These calculated values have been blurred a little, so none is exact

| Compound | Case | Theory | Remark | Transition level below conduction band (+2/+1) [eV] |
|---|---|---|---|---|
| m-HfO₂ | S_O-C_O | approximate DFT-HSE06 | a level of C_O–S_O may be missing | 3.16 |